Estimates from a network trained on simulations for possibly hypothetical materials:

ML-HSE06 run on Ho₄Si₂O₇S₃ in No. 141 (remark: 4f levels left out) finished: predicted Eg = 3.6 eV
ML-HSE06 run on Tl₃PbI₅ in No. 19 finished: predicted Eg = 3.1 eV
ML-HSE06 run on Ru4H18Cl2CuN10O2 in P-1 finished: predicted Eg = 2.0 eV
ML-GW (G0W0@r2SCAN) run on P₄S₆ in No. 14 finished: predicted Eg = 3.6 eV
ML-HSE06+D3 run on YScIn₂S₆ in No. 44 finished: predicted Eg = 2.5 eV
ML-HSE06 run on Ba₂Ag₂InV₃O₁₂ in No. 9 finished: predicted Eg = 4.0 eV
ML-HSE06 run on Sc6Ge2Se3S in P-1 finished: predicted Eg = 0.0 eV
ML-HSE06 run on Ti4(As4O13)(AsO4)(As2O7) in P-1 finished: predicted Eg = 1.0 eV
an ML model of an optimally tuned hybrid with spin-orbit coupling run on Al2SiAg2SnS7 in P-1 finished: predicted Eg = 3.3 eV
ML-HSE06 run on LiZn2ScS4 in Pmn21 finished: predicted Eg = 3.8 eV
ML-HSE06 run on KOs(PO₄)₂ in No. 148 finished: predicted Eg = 2.3 eV
ML-HSE06 run on Ti₃AgO₆ in No. 65 finished: predicted Eg = 0.1 eV
ML-HSE06 run on Ti₂CrO₄ in No. 12 finished: predicted Eg = 1.3 eV
ML-DD-r2SCANH with spin-orbit coupling run on AgLi₂TaTe₂Se₂ in No. 16 finished: predicted Eg = 2.9 eV
ML-HSE06 run on Ta3Sb(PO4)6 in R3 finished: predicted Eg = 3.5 eV
ML-HSE06 run on La₂EuGe₂S₈ in No. 9 finished: predicted Eg = 2.1 eV